Crystal & Symmetry & Case & Theory & Remark & Result \\
\hline
PRuS(100) slab & P-1 & - & ML-r2SCAN+rVV10 & - & valence band maximum below the vacuum level 5.37 eV \\
glassy Si–Al–O–N (25.4 at.% Si, 10.9 at.% Al, 56.7 at.% O and 7 at.% N) & - & - & ML-r²SCAN & a learned potential made the glass & E$_{form}$ -2.71 eV atom⁻¹ \\
CsScTe$_{2}$ & R-3m & - & ML-r²SCAN & - & rigidity modulus 19.1 GPa \\
As$_{3}$Sb$_{2}$Se$_{9}$(010) slab & P2$_{1}$/c & - & ML-r2SCAN+rVV10 & - & valence band maximum below the vacuum level 5.52 eV \\
As$_{2}$Li$_{2}$SSeSr$_{4}$ & P6$_{3}$/mmc & - & ML-r2SCAN+rVV10 & without LO-TO splitting & top zone-centre optical mode 410 1/cm \\
amorphous Ge11Al28As10Se51 & - & - & ML-r2SCAN+D3 & a learned potential made the glass & E$_{form}$ -0.65 eV atom⁻¹ \\
Ca$_{4}$F$_{2}$O$_{7}$Ti$_{2}$ & P2$_{1}$/c & $\mathrm{V_{F}}$ & ML-HSE06 & further charges may be stable & (0/-) level relative to the valence band maximum 4.57 eV \\
Sc3Fe2CoGe3 & Pnma & - & ML-r²SCAN & - & bare plasma frequency ω$_{pl}$ 1.63 eV \\
HfNi$_{2}$ & I4/mmm & - & ML-r²SCAN & - & ΔH$_{f}$ -0.38 eV atom⁻¹ \\
AgHfNScTi & P4/mmm & - & ML-r²SCAN & - & ΔH$_{f}$ -0.92 eV atom⁻¹ \\
Al$_{3}$NbO$_{6}$ & C2/m & - & ML-PBEsol+U & - & static relative permittivity 10.2 \\
CoCu$_{2}$La$_{2}$ & Cmcm & - & ML-GGA-PBEsol & - & ΔH$_{f}$ -0.08 eV atom⁻¹ \\
Nb2GaC & R3m & - & ML-GGA-PBEsol & - & rigidity modulus 114 GPa \\
SrO(100)/TlInSe$_{2}$(100) stack, lattice match 4 & - & - & ML-r2SCAN+rVV10 & this method failed a lab check & work of separation 0.30 J/m2 \\
Bi$_{2}$CoCuO$_{6}$(101) slab & Cm & - & an ML model of the study of adsorption in HSE06+D4 (starting from r2SCAN's structures) & - & CO adsorption energy (HSE06+D4) -0.92 eV \\
BMn$_{2}$ & I4/mcm & - & ML-GGA-PBEsol & - & resistivity ρ at 300 K 41.8 micro-ohm cm \\
I4/mcm TiSb2(112) on I-43m Ca4Al6O13(100) & - & - & ML-r2SCAN+rVV10 & this method failed a lab check & work of separation 0.84 J/m2 \\
glassy GePTeSe (atomic ratio Ge:P:Te:Se = 11:30:42:17) & - & - & ML-r2SCAN+rVV10 & a learned potential made the glass & elastic modulus (E) 19.9 GPa \\
RbGe3As3 & Pnma & - & ML-r2SCAN+rVV10 & - & valence-band hole effective mass 0.70 m_0 \\
N$_{4}$TiZr$_{2}$ & Pbam & - & ML-r²SCAN & - & predicted bandgap energy 0.25 eV \\
Y9Co2Ge14 & Immm & - & ML-r²SCAN & - & rigidity modulus 55 GPa \\
MnO$_{2}$(311) slab & Fd-3m & - & ML-r²SCAN & - & surface energy σ 1.42 J/m2 \\
LaRhPdSi2 & I-4m2 & - & ML-r²SCAN & - & ΔH$_{f}$ -0.98 eV atom⁻¹ \\
GaN/Mg$_{0.125}$Zn$_{0.875}$O heterojunction (substrate: Al$_{0.25}$Ga$_{0.75}$N(10−10)) & - & - & ML-HSE06 + SOC & this method failed a lab check & hole barrier from the first layer into the second layer 0.02 eV \\